Surrogate-model predictions

| formula | symmetry | case | theory | result |
|---|---|---|---|---|
| periclase (MgO) | - | ($\mathrm{Nb_{Mg}}$ + $\mathrm{Na_{Mg}}$) complex | estimated HSE06 | binding energy of the complex (Fermi energy at mid-gap, positive = bound) 0.87 eV |
| alpha-Al2O3 | R-3c | Be on Al's site next to N on O's site | ML-HSE06 | binding energy of the complex (($\mathrm{Be_{Al}}$-$\mathrm{N_{O}}$)$^{+4}$ from $\mathrm{Be_{Al}}^{+1}$ + $\mathrm{N_{O}}^{+3}$, positive = bound) 2.56 eV |
| beta-Ga$_2$O$_3$ | C2/m | ($\mathrm{K_{i}}$ + $\mathrm{Be_{Ga}}$) complex | ML-HSE06 | binding energy of the complex (neutral defects, positive = bound) 4.04 eV |
| diamond cubic Si | - | ($\mathrm{Si_{i}}$ + $\mathrm{Ag_{Si}}$) complex | estimated HSE06 | binding energy of the complex (($\mathrm{Ag_{Si}}$-$\mathrm{Si_{i}}$)$^{0}$ from $\mathrm{Ag_{Si}}^{0}$ + $\mathrm{Si_{i}}^{0}$, positive = bound) 3.09 eV |
| alpha-quartz GeO2 | P3121 | N on O's site next to interstitial Co | ML-HSE06 | binding energy of the complex (Fermi level at the host's own trapped hole's level, positive = bound) -1.78 eV |
| InGaZnO$_4$ | P2/m | ($\mathrm{H_{i}}$ + $\mathrm{La_{In}}$) complex, modeled as an ordered alloy | ML-estimated HSE06 | binding energy of the complex (neutral defects, positive = bound) 0.2 eV |
| cubic Sc$_2$O$_3$ | Ia$\bar{3}$ | ($\mathrm{K_{Sc}}$ + $\mathrm{Cl_{O}}$) complex | ML-predicted HSE06 | binding energy of the complex (($\mathrm{Cl_{O}}$-$\mathrm{K_{Sc}}$)$^{+1}$ from $\mathrm{Cl_{O}}^{+1}$ + $\mathrm{K_{Sc}}^{0}$, positive = bound) 0.99 eV |
| 2H-WSe$_2$ | - | ($\mathrm{Na_{W}}$ + $\mathrm{Ca_{W}}$) complex | ML-predicted HSE06 | binding energy of the complex (($\mathrm{Ca_{W}}$-$\mathrm{Na_{W}}$)$^{-2}$ from $\mathrm{Ca_{W}}^{-1}$ + $\mathrm{Na_{W}}^{-1}$, positive = bound) 1.41 eV |
| wurtzite BeO | P6$_3$mc | ($\mathrm{F_{i}}$ + $\mathrm{Si_{O}}$) complex | estimated HSE06 | binding energy of the complex (($\mathrm{Si_{O}}$-$\mathrm{F_{i}}$)$^{0}$ from $\mathrm{Si_{O}}^{+1}$ + $\mathrm{F_{i}}^{-1}$, positive = bound) 3.28 eV |
| alpha-quartz SiO$_2$ | P3$_2$21 | ($\mathrm{O_{i}}$ + $\mathrm{Be_{Si}}$) complex | ML-predicted HSE06 | binding energy of the complex (($\mathrm{Be_{Si}}$-$\mathrm{O_{i}}$)$^{-2}$ from $\mathrm{Be_{Si}}^{-2}$ + $\mathrm{O_{i}}^{0}$, positive = bound) 0.65 eV |
| m-HfO$_2$ | - | ($\mathrm{Ni_{i}}$ + $\mathrm{Mn_{i}}$) complex | ML-estimated HSE06 | binding energy of the complex (($\mathrm{Mn_{i}}$-$\mathrm{Ni_{i}}$)$^{+4}$ from $\mathrm{Mn_{i}}^{+2}$ + $\mathrm{Ni_{i}}^{+2}$, positive = bound) -0.66 eV |
| diamond-cubic Ge | - | ($\mathrm{Fe_{i}}$ + $\mathrm{Ga_{Ge}}$) complex | surrogate HSE06 | binding energy of the complex (($\mathrm{Ga_{Ge}}$-$\mathrm{Fe_{i}}$)$^{+1}$ from $\mathrm{Ga_{Ge}}^{-1}$ + $\mathrm{Fe_{i}}^{+1}$ + h⁺, positive = bound) 0.53 eV |
| antiferrodistortive SrTiO$_3$ | - | ($\mathrm{Ta_{Sr}}$ + $\mathrm{Hf_{Sr}}$) complex | ML-estimated HSE06 | binding energy of the complex (($\mathrm{Hf_{Sr}}$-$\mathrm{Ta_{Sr}}$)$^{+4}$ from $\mathrm{Hf_{Sr}}^{+2}$ + $\mathrm{Ta_{Sr}}^{+2}$, positive = bound) -0.03 eV |
| 4H-SiC | - | ($\mathrm{v_{Si}}$ + $\mathrm{Bi_{Si}}$) complex | ML-HSE06 | binding energy of the complex (($\mathrm{Bi_{Si}}$-$\mathrm{v_{Si}}$)$^{+1}$ from $\mathrm{Bi_{Si}}^{+1}$ + $\mathrm{v_{Si}}^{0}$, positive = bound) 0.54 eV |
| α-SnO | P4/nmm | Ge on Sn's site next to Zn on Sn's site | estimated HSE06 | binding energy of the complex (($\mathrm{Ge_{Sn}}$-$\mathrm{Zn_{Sn}}$)$^{-2}$ from $\mathrm{Ge_{Sn}}^{0}$ + $\mathrm{Zn_{Sn}}^{-2}$, positive = bound) -0.01 eV |
| bixbyite In$_2$O$_3$ | Ia$\bar{3}$ | ($\mathrm{v_{O}}$ + $\mathrm{Mn_{In}}$) complex | ML-HSE06 | binding energy of the complex (($\mathrm{Mn_{In}}$-$\mathrm{v_{O}}$)$^{+3}$ from $\mathrm{Mn_{In}}^{+1}$ + $\mathrm{v_{O}}^{+2}$, positive = bound) -0.53 eV |